Approximate values from a learned model for materials that may not exist (not simulated directly).

At the ML-r2SCAN+rVV10 level, bilayer PtI2O6 (remark: this method failed a lab check) shows a work of adhesion of 0.770 J m-2.
According to ML-r2SCAN+rVV10, bilayer Cr2CCl2 (remark: this method failed a lab check) has a work of adhesion of 0.260 J m-2.
According to ML-r2SCAN+rVV10, bilayer Ta3IrSe8 (remark: this method failed a lab check) has a work of adhesion of 0.342 J m-2.
According to ML-r2SCAN+rVV10, bilayer InSiTe3 (remark: this method failed a lab check) has a work of adhesion of 0.260 J m-2.
According to ML-r2SCAN+rVV10, bilayer TiNbSe4 (remark: this method failed a lab check) has a work of adhesion of 0.356 J m-2.
At the ML-r2SCAN+rVV10 level, bilayer FeCl2 (remark: this method failed a lab check) shows a work of adhesion of 0.207 J m-2.
According to ML-r2SCAN+rVV10, bilayer AgGa2P2O6F6 (remark: this method failed a lab check) has a work of adhesion of 0.280 J m-2.
At the ML-r2SCAN+rVV10 level, bilayer Au2BiTe2 (remark: this method failed a lab check) shows a work of adhesion of 0.433 J m-2.
According to ML-r2SCAN+rVV10, bilayer SnSb2Te4 (remark: this method failed a lab check) has a work of adhesion of 0.326 J m-2.
At the ML-r2SCAN+rVV10 level, bilayer SrCl2O4 (remark: this method failed a lab check) shows a work of adhesion of 0.317 J m-2.
At the ML-r2SCAN+rVV10 level, bilayer As2S3 (remark: this method failed a lab check) shows a work of adhesion of 0.261 J m-2.
According to ML-r2SCAN+rVV10, bilayer H2Te2Se (remark: this method failed a lab check) has a work of adhesion of 0.322 J m-2.
According to ML-r2SCAN+rVV10, bilayer Ta2MgS6 (remark: this method failed a lab check) has a work of adhesion of 0.289 J m-2.
According to ML-r2SCAN+rVV10, bilayer CrI3 (remark: this method failed a lab check) has a work of adhesion of 0.212 J m-2.
At the ML-r2SCAN+rVV10 level, bilayer ZrTe3 (remark: this method failed a lab check) shows a work of adhesion of 0.376 J m-2.
According to ML-r2SCAN+rVV10, bilayer ZrTeSe (remark: this method failed a lab check) has a work of adhesion of 0.295 J m-2.